{"compound": "InxGa1−xAs (x = 0.5)/InxAl1−xAs (x = 0.6875) interface on a (001) GaSb substrate", "method": "ML-HSE06+SOC", "remark": "this method failed a lab check", "valence band discontinuity ΔEv (positive if higher in the first layer) [eV]": 0.22}
{"compound": "InxGa1−xAs (x = 0.9375)/In0.625Ga0.375As0.75Sb0.25 interface on a (001) In0.25Al0.75Sb substrate", "method": "ML-HSE06+SOC", "remark": "this method failed a lab check", "valence band discontinuity ΔEv (positive if higher in the first layer) [eV]": -0.22}
{"compound": "InxGa1−xAs (x = 0.1875)/Al0.5625Ga0.4375As0.375P0.625 interface on a (001) Al0.8125Ga0.1875P substrate", "method": "ML-HSE06+SOC", "remark": "this method failed a lab check", "valence band discontinuity ΔEv (positive if higher in the first layer) [eV]": 0.84}
{"compound": "GaSb/In0.125Al0.8125Ga0.0625As0.5Sb0.5 interface on a (001) In0.3125Ga0.6875Sb substrate", "method": "ML-HSE06+SOC", "remark": "this method failed a lab check", "valence band discontinuity ΔEv (positive if higher in the first layer) [eV]": 0.49}
{"compound": "MgS/Al0.25Ga0.75As0.1875P0.8125 interface on a (110) Si substrate", "method": "ML-HSE06+SOC", "remark": "this method failed a lab check", "valence band discontinuity ΔEv (positive if higher in the first layer) [eV]": -2.14}
{"compound": "AlAs0.375Sb0.625/AlAs0.4375Sb0.5625 on InP(001)", "method": "ML-HSE06+SOC", "remark": "this method failed a lab check", "valence band discontinuity ΔEv (positive if higher in the first layer) [eV]": 0.09}
{"compound": "In0.0625Al0.5Ga0.4375As/In0.4375Al0.0625Ga0.5As0.875Sb0.125 interface on a (110) In0.875Al0.125P substrate", "method": "ML-HSE06+SOC", "remark": "this method failed a lab check", "valence band discontinuity ΔEv (positive if higher in the first layer) [eV]": -0.37}
{"compound": "In0.3125Ga0.6875As0.5625Sb0.4375/InxAl1−xAs (x = 0.3125) interface on a (001) GaAs substrate", "method": "ML-HSE06+SOC", "remark": "this method failed a lab check", "valence band discontinuity ΔEv (positive if higher in the first layer) [eV]": 0.98}